Estimates, from a fitted model

Columns: ML-estimated low-frequency dielectric constant; ML-estimated Debye temperature [K]; ML-estimated band gap [electron volts]; ML-estimated formation energy [eV per atom]; ML-estimated polycrystalline bulk modulus [GPa]
CeVSe4: 14.9, 202, 0.66, -1.27, 49.0
Ca2MgGe2O7: 12.8, 375, 5.49, -2.73, 90
SrSm4Si2Te7S4: 17.4, 208, 1.39, -1.42, 46.1
Pb0.35Cu0.65O2: 15.8, 332, 1.12, -0.63, 107
ScFeZnSe4: 14.0, 244, 1.00, -1.07, 60
Sr4BiB3O10: 14.5, 364, 3.63, -2.81, 71
Ba2NiGe2O7: 9.0, 362, 4.14, -2.40, 89
Sr2CaC2O7: 9.1, 422, 6.59, -2.70, 70
ScGa3S6: 11.3, 310, 2.56, -1.25, 48.8
Cs3Pr2Fe2Br15: 7.6, 121, 2.23, -1.68, 13.7
Sr2CuSi2O7 (space group P-421m): 8.0, 460, 3.25, -2.95, 100
DySnTaO6: 19.6, 451, 4.18, -3.01, 176
Dy2Zr2Si2S11: 16.7, 297, 2.11, -1.61, 56
Ba2Mg7F18: 7.7, 449, 10.27, -3.95, 70
SrZrNb2O8: 32.1, 443, 3.96, -3.25, 125
SmSO4F: 8.8, 382, 7.12, -2.82, 76
CoFeO2: 13.4, 460, 2.52, -1.40, 164
Hf0.225Zr0.25Ti0.25Sn0.25Ru0.025O2 (space group Pbcn): 26.8, 498, 2.89, -3.11, 180
NbBiW2O8: 46.3, 330, 1.65, -2.15, 104